Output of a DFT surrogate for materials that may not exist (not first-principles results):

ThRh2Sb2 (P21/c) by ML-DFT (PBEsol) → intrinsic resistivity at 300 K 63 uOhm cm
La2O3 (P-3m1), Sc substitutional on La, in the growth that favours it most by ML-r2SCAN with HSE06 band edges (remark: further charges may be stable) → E_form (EF at midgap) 1.13 eV